a Nb(110) coating on TiSi(210) was studied in ML-r²SCAN+rVV10, where its interfacial spacing d equals 1.89 Å.

Within ML-r²SCAN+rVV10, a Pd(001) coating on AlN(11−20) is found to have an interfacial spacing d of 1.90 Å.

a Pt(001) coating on ZrC(001) was studied in ML-r²SCAN+rVV10, where its interfacial spacing d equals 1.99 Å.

In(101) on Pt2Si(112) (ThH2 structure) was studied in ML-r²SCAN+rVV10, where its interfacial spacing d equals 2.22 Å.

a Cd(0001) coating on LiTaO3(11−20) was studied in ML-r²SCAN+rVV10, where its interfacial spacing d equals 2.49 Å.

Within ML-r²SCAN+rVV10, Pt3Sn(111) on RuO2(110) (rutile structure) is found to have an interfacial spacing d of 1.69 Å.

Within ML-r²SCAN+rVV10, Pt3Sn(111) on BeAl2O4(100) (olivine structure) is found to have an interfacial spacing d of 2.03 Å.

Within ML-r²SCAN+rVV10, a W(110) coating on TaC(110) is found to have an interfacial spacing d of 1.97 Å.

Cr(110) on Si-ended La2SiO5(010) (X1 oxyorthosilicate structure) was studied in ML-r²SCAN+rVV10, where its interfacial spacing d equals 1.41 Å.

Within ML-r²SCAN+rVV10, a TiAl(101) coating on Ta2C(0001) is found to have an interfacial spacing d of 2.38 Å.

Within ML-r²SCAN+rVV10, a Re(0001) coating on TaC(110) is found to have an interfacial spacing d of 1.94 Å.

Within ML-r²SCAN+rVV10, a Co(0001) coating on TiSi-ended Ti5Si3(10−11) is found to have an interfacial spacing d of 1.51 Å.